Estimates from a network trained on simulations

* Sc₆C₂Bi₃ (I4/mmm): ML-DFT (r2SCAN) (remark: probably metallic, and in good metals electrons carry most of the heat) minimal lattice thermal conductivity (k_min) 0.69 W/(m K)
* Ag₆ScF₁₂ (R3̄): ML-DFT (r2SCAN) (remark: probably metallic, and in good metals electrons carry most of the heat) minimal lattice thermal conductivity (k_min) 0.66 W/(m K)
* Ga₅Te₅As₃P₂Se₁₅ (Cc): ML-r²SCAN+rVV10 minimal lattice thermal conductivity (k_min) 0.33 W/(m K)
* Ca₂Cu₂ZnIn₃ (Cm): ML-DFT (r2SCAN) (remark: probably metallic, and in good metals electrons carry most of the heat) minimal lattice thermal conductivity (k_min) 0.63 W/(m K)
* Ti3HfZr2N6 (C2/m): ML-DFT (r2SCAN) (remark: probably metallic, and in good metals electrons carry most of the heat) minimal lattice thermal conductivity (k_min) 2.0 W/(m K)
* Cd₂NbSbO₇ (C2/c): ML-DFT (r2SCAN) minimal lattice thermal conductivity (k_min) 1.3 W/(m K)
* CaYTeS (R3m): ML-r²SCAN+rVV10 (remark: probably metallic, and in good metals electrons carry most of the heat) minimal lattice thermal conductivity (k_min) 0.70 W/(m K)
* Sm₂In₂Mo₄Se₄O₁₁ (P4̄m2): ML-r²SCAN+U minimal lattice thermal conductivity (k_min) 0.9 W/(m K)
* HfNbC2 (P63/mmc): ML-DFT (r2SCAN) (remark: probably metallic, and in good metals electrons carry most of the heat) minimal lattice thermal conductivity (k_min) 1.6 W/(m K)
* La2Zr8SiGe2BiAs2 (P-6m2): ML-DFT (r2SCAN) (remark: probably metallic, and in good metals electrons carry most of the heat) minimal lattice thermal conductivity (k_min) 0.77 W/(m K)
* CeTe2 (R-3m): ML-r²SCAN+rVV10 (remark: probably metallic, and in good metals electrons carry most of the heat) minimal lattice thermal conductivity (k_min) 0.28 W/(m K)
* P₃H₄AlN₂Cl₃ (P1̄): ML-r²SCAN+rVV10 minimal lattice thermal conductivity (k_min) 0.61 W/(m K)
* Zr2Hf2Sn2C (I4/mmm): ML-DFT (r2SCAN) (remark: probably metallic, and in good metals electrons carry most of the heat) minimal lattice thermal conductivity (k_min) 0.69 W/(m K)
* ZnRhCo2 (P4/mmm): ML-DFT (r2SCAN) (remark: probably metallic, and in good metals electrons carry most of the heat) minimal lattice thermal conductivity (k_min) 1.1 W/(m K)
* La₂Au₂SnP (P6̄m2): ML-DFT (r2SCAN) (remark: probably metallic, and in good metals electrons carry most of the heat) minimal lattice thermal conductivity (k_min) 0.51 W/(m K)
* Cr₂V₃Ge₄ (P2₁/c): ML-DFT (r2SCAN) (remark: probably metallic, and in good metals electrons carry most of the heat) minimal lattice thermal conductivity (k_min) 1.1 W/(m K)
* Ni2AgSn4 (R32): ML-DFT (r2SCAN) (remark: probably metallic, and in good metals electrons carry most of the heat) minimal lattice thermal conductivity (k_min) 0.63 W/(m K)
* Cr₃Mn (Immm): ML-DFT (r2SCAN) (remark: probably metallic, and in good metals electrons carry most of the heat) minimal lattice thermal conductivity (k_min) 1.2 W/(m K)
* NdIr₂Si₂ (I4/mmm): ML-DFT (r2SCAN) (remark: probably metallic, and in good metals electrons carry most of the heat) minimal lattice thermal conductivity (k_min) 1.0 W/(m K)
* Ca₃YHf₂S₆ (C2/m): ML-DFT (r2SCAN) (remark: probably metallic, and in good metals electrons carry most of the heat) minimal lattice thermal conductivity (k_min) 0.9 W/(m K)
* Hf₄GaC₂P (P6̄m2): ML-DFT (r2SCAN) (remark: probably metallic, and in good metals electrons carry most of the heat) minimal lattice thermal conductivity (k_min) 1.1 W/(m K)
* Na₂VCl₆ (P3̄): ML-r²SCAN+rVV10 minimal lattice thermal conductivity (k_min) 0.49 W/(m K)
* Sc₃Al₄Zn₁₈Ag₃ (Cm): ML-DFT (r2SCAN) (remark: probably metallic, and in good metals electrons carry most of the heat) minimal lattice thermal conductivity (k_min) 0.9 W/(m K)
* La₂ScZrAs₄ (P2/m): ML-DFT (r2SCAN) (remark: probably metallic, and in good metals electrons carry most of the heat) minimal lattice thermal conductivity (k_min) 0.74 W/(m K)
* MgHgTe2 (Pmc21): ML-r²SCAN+rVV10 minimal lattice thermal conductivity (k_min) 0.32 W/(m K)
* Sm₂ZnRhN₂ (P6₃mc): ML-DFT (r2SCAN) (remark: probably metallic, and in good metals electrons carry most of the heat) minimal lattice thermal conductivity (k_min) 0.9 W/(m K)
* BiAlAs2 (P-4m2): ML-r²SCAN+rVV10 minimal lattice thermal conductivity (k_min) 0.49 W/(m K)
* RuSiTe (P2₁/c): ML-r²SCAN+rVV10 minimal lattice thermal conductivity (k_min) 1.0 W/(m K)
* Zn₄NbIr₃ (Pmmm): ML-DFT (r2SCAN) (remark: probably metallic, and in good metals electrons carry most of the heat) minimal lattice thermal conductivity (k_min) 0.9 W/(m K)
* HgCdSe2 (P3m1): ML-r²SCAN+rVV10 minimal lattice thermal conductivity (k_min) 0.36 W/(m K)
* SrS₄O₁₃ (C2/c): ML-DFT (r2SCAN) minimal lattice thermal conductivity (k_min) 0.78 W/(m K)
* HgB4O7 (Pmn21): ML-DFT (r2SCAN) minimal lattice thermal conductivity (k_min) 2.0 W/(m K)